Neural-network predictions for real and hypothetical materials.

According to ML-r²SCAN, RaMg<sub>3</sub>B<sub>8</sub>MoO<sub>19</sub> in Pmn2<sub>1</sub> has a bulk modulus of 113 GPa.